# Learned estimates of DFT results for possibly hypothetical materials (not simulated directly)

When strontium calcium manganese oxide (Sr4Ca3MnO8) in #4 is calculated with ML-r2SCAN+U, the effective mass of electrons is 0.56 m_0.
We ran ML-r2SCAN on lithium lanthanum tin sulfide (LiLa3SnS7) in #173 and found that its effective mass of electrons is 1.54 m_0.
When rubidium gold phosphide (Rb2AuP2) in #63 is calculated with ML-r2SCAN+rVV10, the effective mass of electrons is 0.76 m_0.
When Pm4NbNi2PO13 in #42 is calculated with ML-r2SCAN, the effective mass of electrons is 2.50 m_0.
When monoclinic trirutile CrTa2O6 is calculated with ML-r2SCAN+U, the effective mass of electrons is 1.59 m_0.
When potassium gallium telluride (KGaTe3) in #186 is calculated with ML-r2SCAN+rVV10, the effective mass of electrons is 0.33 m_0.
We ran ML-r2SCAN+rVV10 on strontium cerium silver bromide (SrCeAg2Br8) in #2 and found that its effective mass of electrons is 42 m_0.
We ran ML-r2SCAN on potassium tin fluoride (KSnF3) in #198 and found that its effective mass of electrons is 1.75 m_0.
We ran ML-r2SCAN on Cs2Pt(NO2)3Cl3 in P21/m and found that its effective mass of electrons is 3.4 m_0.
When Cd6Zn7InTe7Se7 in #146 (carriers: electrons) is calculated with ML-HSE06 without spin-orbit coupling, over all directions, the effective mass of electrons is 0.212 m_0.
When H10C5S2Br4N5 in #6 is calculated with ML-r2SCAN+rVV10, the effective mass of electrons is 5.2 m_0.
When cesium cobalt platinum oxide (Cs2CoPt2O6) in #12 is calculated with ML-r2SCAN+U, the effective mass of electrons is 2.06 m_0.
When rubidium strontium bismuth chloride (RbSrBiCl6) in #163 is calculated with ML-r2SCAN+rVV10, the effective mass of electrons is 2.9 m_0.
When Cd2SiGeSb4 in #82 is calculated with ML-r2SCAN, without spin-orbit coupling, over all directions, the effective mass of electrons is 0.054 m_0.
We ran ML-r2SCAN+rVV10 on Fr7KRbNa7Po7S in #23 and found that its effective mass of electrons is 0.209 m_0.
We ran ML-r2SCAN+rVV10 on cesium cadmium telluride (Cs2Cd3Te4) in #124 and found that its effective mass of electrons is 0.254 m_0.